{"formula": "Cr(110)–SrO(110) interface", "xc": "ML-r²SCAN+rVV10 with HSE06 band edges", "electron barrier [eV]": 0.90}
{"formula": "Ca(001) on TeO2(101) (paratellurite structure)", "xc": "ML-r²SCAN+rVV10 with HSE06 band edges", "electron barrier [eV]": 1.35}
{"formula": "Al(111) on Ca-ended CaZrO3(010) (orthorhombic perovskite structure)", "xc": "ML-r²SCAN+rVV10 with HSE06 band edges", "electron barrier [eV]": 0.95}
{"formula": "Ag(111) on Cu2O(111) (cuprite structure)", "xc": "ML-r²SCAN+rVV10 with HSE06 band edges", "electron barrier [eV]": 0.97}